Estimated by a model fitted to DFT

Task: estimate the estimated r2SCAN+rVV10 result for C15 PrMg2(100)/perovskite Ti3AlC(110).
Answer: W_sep 2.84 J/m^2

Q: What does estimated r2SCAN+rVV10 give for bcc Ta(110)/rhombohedral GaBO3(10-11) (remark: this method failed a lab check: work of separation)?
A: The W_sep is 2.37 J/m^2.